Estimated by a model fitted to DFT

When a substitutional Fe impurity at the Hf site paired with a N interstitial defect in monoclinic HfO2 [P21/c, no. 14] is calculated with ML-HSE06, the E_bind ((Fe(Hf)-N(i))⁻³ from Fe(Hf)⁻² + N(i)⁻¹, isolated defects minus complex) is -0.06 eV.

We ran ML-HSE06 on a substitutional Be impurity at the Si site paired with a substitutional Cu impurity at the C site in zinc-blende SiC and found that its E_bind ((Be(Si)-Cu(C))⁻¹ from Be(Si)⁻¹ + Cu(C)⁰, isolated defects minus complex) is 2.44 eV.